A fitted model's guesses.

ML-r2SCAN gives Ba4Si8IrRh3 (P2) a bulk resistivity at room temperature of 79 μΩ-cm.
ML-PBEsol predicts that NiPt4Zn5 (P4/mmm) has a bulk resistivity at room temperature of 4.45 μΩ-cm.
ML-r2SCAN gives Ag2YSi2 (I4/mmm) a bulk resistivity at room temperature of 12.0 μΩ-cm.
ML-PBEsol predicts that Hf4Si3AsSe4 (P-42m) has a bulk resistivity at room temperature of 15.2 μΩ-cm.
ML-r2SCAN gives LaYb7In2Ag14 (Pmm2) a bulk resistivity at room temperature of 29.1 μΩ-cm.
ML-r2SCAN predicts that Pt3Zn5Nb3Y (F-43m) has a bulk resistivity at room temperature of 113 μΩ-cm.
ML-r2SCAN gives Nb4Si (R-3) a bulk resistivity at room temperature of 123 μΩ-cm.
ML-r2SCAN gives NaPt3B (P6/mmm) a bulk resistivity at room temperature of 7.8 μΩ-cm.
ML-r2SCAN predicts that VCa5P4 (C2/m) has a bulk resistivity at room temperature of 140 μΩ-cm.
ML-r2SCAN predicts that Pt3GaAl2Li6 (F-43m) has a bulk resistivity at room temperature of 10.7 μΩ-cm.
ML-PBEsol predicts that Ca5La10Y7Zn4 (I4/mmm) has a bulk resistivity at room temperature of 165 μΩ-cm.
ML-r2SCAN gives Mg14In9Ga4Au8 (Cmmm) a bulk resistivity at room temperature of 14.7 μΩ-cm.
ML-r2SCAN gives Nb4CN (C2/m) a bulk resistivity at room temperature of 22.2 μΩ-cm.
ML-r2SCAN predicts that Cu2CaGe2 (I4/mmm) has a bulk resistivity at room temperature of 10.2 μΩ-cm.
ML-PBEsol predicts that AlCrTiO6 (P42nm) has a bulk resistivity at room temperature of 86 μΩ-cm.
ML-PBEsol predicts that Fe7Pt (Im-3m) has a bulk resistivity at room temperature of 6.4 μΩ-cm.
ML-r2SCAN predicts that La5Ge2Te2 (Cmce) has a bulk resistivity at room temperature of 195 μΩ-cm.
ML-r2SCAN gives PbLa3C (Pm-3m) a bulk resistivity at room temperature of 85 μΩ-cm.
ML-r2SCAN gives LaGe3 (I4/mmm) a bulk resistivity at room temperature of 60 μΩ-cm.
ML-r2SCAN gives Dy3Ni6Ca2 (Im-3m) a bulk resistivity at room temperature of 68 μΩ-cm.
ML-r2SCAN predicts that BeC (Pmmn) has a bulk resistivity at room temperature of 15.3 μΩ-cm.
ML-PBEsol + SOC predicts that Sr7Ba5 (R3m) has a bulk resistivity at room temperature of 70 μΩ-cm.
ML-r2SCAN predicts that BaOs2Ge2 (P63/mcm) has a bulk resistivity at room temperature of 49 μΩ-cm.
ML-PBEsol + SOC gives Zn2YbAs2 (P-3m1) a bulk resistivity at room temperature of 45.0 μΩ-cm.